GaVO4 [Pc] / ML-r2SCAN meta-GGA / ε_inf: 2.8
AgCrZrS4 [Imma], (010) surface, from the bulk band edges / ML-r2SCAN+rVV10 / ionisation energy: 5.8 eV
Ru [P63/mmc], dilute Nb solute / ML-r2SCAN meta-GGA / ΔH_sol (elemental solute reference): -0.6 eV
RuOsSi3 [No. 60], Os vacancy defect (VOs) / ML-r2SCAN with HSE06 band edges (remark: further charges may be stable) / E(1-/0) - E_VBM: 0.6 eV
VBrTi4 (2L) / ML-r2SCAN+rVV10 (remark: this method failed a lab check) / W_sep: 0.40 J m-2
SnNb4Se8 [No. 12], neutral Sn vacancy defect (VSn), Sn-rich conditions / ML-r2SCAN+rVV10 / formation energy: 0.4 eV
TiIn5Zn6 [No. 65] / ML-r2SCAN meta-GGA / estimated energy band gap: 0.0 eV
GaAs0.5625Sb0.4375/AlAs0.6875Sb0.3125 on InSb(110) / ML-HSE06 + spin-orbit coupling (remark: this method failed a lab check) / valence band discontinuity ΔEv (positive if higher in the first layer): 0.4 eV
Rb3Cd2AgSn2S8 [No. 15] / ML-r2SCAN+rVV10 / electron effective mass: 0.3 m_e
Sc2NbSi2 [No. 71] / ML-r2SCAN meta-GGA / compression modulus: 117 GPa
Y3Se2 [No. 164] / ML-r2SCAN+rVV10 / compression modulus: 67 GPa
WTe2(001) (Pmn21)/LaNbO4(110) (C2/c) / ML-r2SCAN+rVV10 (remark: this method failed a lab check) / ideal work of separation: 0.4 J m-2
TaNi5Te2 [No. 139] / ML-r2SCAN+rVV10 / heat of formation: -0.3 eV/atom
Ca6Bi2AsP [No. 14] / ML-r2SCAN+rVV10 (remark: without LO-TO splitting) / maximum zone-center phonon frequency (no LO-TO splitting): 312 1/cm
amorphous Sr0.68Si0.32O0.73N0.393 / an ML model of a learned potential / mass density (ρ): 4.1 g/cm^3
Ca3WO6 [No. 148] / ML-r2SCAN meta-GGA (remark: without LO-TO splitting) / maximum zone-center phonon frequency (no LO-TO splitting): 814 1/cm